Al2O3 with an AlIr metal gate, interfacial oxygen 2 nm⁻² by ML-r2SCAN (remark: a learned potential made the glass) -> unrelaxed work of separation 2.94 J m⁻²